Estimates, from a fitted model

# ML-estimated highest zone-center phonon frequency [cm-1]; ML-estimated hardness [GPa]
Ca4FeN3O (Pbca, No. 61) = 802 6.1
K0.74Li0.26F = 295 0.46
MnS4W = 444 2.9
CdSn0.1Ge0.9Cu2S4 = 389 3.1
RbNaPdN2 = 919 2.6
Y2NiO4 = 717 7.8
GaNi2O6Ta = 792 11
CoCu3O4F = 744 5.3
O2TlYb = 512 4.3
B5Ca2ClO9 = 1555 5.4
Br4K2Sn (P4/mmm, No. 123) = 148 0.36
Mo3O0.1Si0.9 = 388 13
CdI2O2Pb2 = 451 1.3
KC4SN2 = 2206 1.7
CdO2 = 840 4.2
C4Cl2FeO4 = 1887 2.3